ML estimates (not first-principles results):

With ML-r2SCAN+rVV10, we obtain for two-layer Ga2TeS (remark: this method failed a lab check) a work of separation of 0.24 J/m².
Calculations on two-layer RbAlAs2Se6 with ML-r2SCAN+rVV10 (remark: this method failed a lab check) yield a work of separation of 0.25 J/m².
Calculations on two-layer NbPtTe5 with ML-r2SCAN+rVV10 (remark: this method failed a lab check) yield a work of separation of 0.35 J/m².
With ML-r2SCAN+rVV10, we obtain for two-layer RbSe3H3O3 (remark: this method failed a lab check) a work of separation of 0.39 J/m².